Compound	Symmetry	System	Theory	Remark	Result
Nb2CS2/ML SnSe	-	-	ML-r2SCAN+rVV10 with HSE06 band edges	this method failed a lab check	electron barrier 1.57 eV
orthorhombic platinum zinc yttrium germanide (Pt2ZnY2Ge)	Pnma	-	ML-revTPSS	-	estimated band gap 0.00 eV
TiO2(100) (P42/mnm) with a hexagonal Ti2AlN(0001) overlayer	-	-	ML-r2SCAN+rVV10 with HSE06 band edges	this method failed a lab check	electron barrier 0.45 eV
rhombohedral Pb3SiTe3S	R3m	temperature: 300	ML-r2SCAN+rVV10	-	mean lattice thermal conductivity with one isotope of each element at 300 K by the Boltzmann equation in r2SCAN 0.82 W/(m K)
interface of In0.125Ga0.875As0.1875Sb0.8125 with AlxGa1−xSb (x = 0.6875), (001) orientation, at the in-plane lattice constant of GaSb	-	-	ML-HSE06 with spin–orbit coupling	this method failed a lab check	electron barrier from the first layer into the second 0.73 eV
cubic indium niobium chloride (In32Nb31Cl)	P-43m	-	ML-r2SCAN+rVV10	-	estimated band gap 0.00 eV
cubic Sr9Mg4Be3AgO3	Pm-3m	-	ML-DFT (r2SCAN)	-	bulk modulus 36.0 GPa
RbAsSe2	P-1	neutral Se vacancy, Se-rich	ML-r2SCAN+rVV10	-	formation energy 1.08 eV
amorphous Zr76W24 oxide	-	-	ML-r2SCAN+rVV10	a learned potential made the glass	Young's modulus 103 GPa
orthorhombic intermetallic Ru2Pd	Cmcm	-	ML-r2SCAN, quasi-harmonic to first order	-	mean linear thermal expansion at 300 K by r2SCAN 8.4 10⁻⁶/K
monoclinic C9H14N4O4(102) surface	P21	from the bulk band edges	ML-hybrid DFT (HSE06)	-	ionization energy 6.50 eV
tetragonal intermetallic Mn2CoZn	P4mm	-	ML-DFT (r2SCAN)	-	bulk modulus 109 GPa
cubic calcium lead sulfide (CaPb3S4)	Pm-3m	-	ML-r2SCAN+D4	-	estimated band gap 0.70 eV
monoclinic Sr2TiGeIrO9(011) surface	P21/m	from the bulk band edges	ML-DFT (r2SCAN)	-	ionization energy 5.88 eV
amorphous SiO2/HfO2 with an oxide layer of 75% Al and 25% Ac	-	-	ML-DFT (r2SCAN)	a learned potential made the glass; this method failed a lab check; the HfO2 is largely crystalline	threshold shift -0.141 V
film of Ag(001) on ScN(001)	-	-	ML-r2SCAN+rVV10 with HSE06 band edges	-	electron barrier -0.10 eV